Estimates, from a fitted model

For each compound: ML-estimated bulk modulus [GPa]; ML-estimated volume per atom [Å³/atom]
BaCr₃Cd₃SnS₁₄, 39 23.4
NH4As4O6Cl, 25 13.14
Al₅NiO₄, 150 11.27
Au₂Ni, 170 14.87
NbCoAs, 190 13.89
Ba₂FeO₆Ru, 140 13.20
F3Fe0.9Sc0.1, 21 13.50
CePt₃As, 130 18.71
Sm₁.₈P₀.₂Ir₂O₇, 200 12.34
nickel hexafluorosilicate (NiSiF₆), 40 11.08
CdTe₄Ni, 45 26.3
As₁.₆Sb₀.₄Se₃, 24 25.7
Ag3SbSe3, 26 24.0
Ta₀.₁W₀.₉B, 360 10.36
HoCoBr₅, 16 29.8
orthorhombic In₀.₆Ga₀.₄PO₄ (space group C222₁), 76 12.19
fluorine (F), 4.0 15.15
TeCl2, 15 29.7
Li₁.₈Cu₀.₂O₃, 57 8.94
Ru(SeO₄)₂, 27 14.01
SSnTe, 29 28.0
BaS0.19Se0.81, 42 35.0
Yb₃BrSe₀.₈O₃.₂, 80 17.27
Na₀.₉₆₈Ca₀.₀₂Al₀.₉₈Mg₀.₀₃₂Si₂O₆, 140 10.06
Nb6PtGeC4, 230 13.06
MnNiP, 130 12.00
Co₃W₃N, 360 11.88
Mo0.02W0.98, 310 15.78
Nb₆S₇, 140 17.37
In₀.₉Ga₀.₁As, 60 27.3
Zr2N, 160 16.03
CeCdPd₃O₉, 150 11.99